Estimated by a model fitted to DFT

crystal	symmetry	case	functional	result
SiC	-	-1 state of Ti_C–V_C pair, 3C	ML-predicted r2SCAN	diffusion barrier 4.35 eV
zinc-blende ZnTe	-	vacancy-mediated La_Zn (V_Zn partner), q = -1	ML-estimated HSE06	rate-limiting migration barrier 1.66 eV
cuprite Cu2O	-	interstitial Mo, q = +1	ML-estimated r2SCAN	migration barrier 0.78 eV
MgO	Fm-3m	interstitially diffusing Pt carrying total charge 0, rock-salt	ML-estimated r2SCAN	migration barrier 1.05 eV
garnet Y3Al5O12	-	W_i, q = +6	ML-estimated r2SCAN	rate-limiting migration barrier 1.99 eV
bixbyite Sc2O3	-	W_Sc + V_Sc complex carrying total charge -2	estimated r2SCAN	energy barrier for diffusion (excluding formation) 3.35 eV
polar orthorhombic HfO2	-	diffusing Fe interstitials [0]	estimated r2SCAN	activation energy for migration 1.78 eV
zinc-blende AlAs	-	Br(i) carrying total charge +1	ML-HSE06	rate-limiting migration barrier 1.42 eV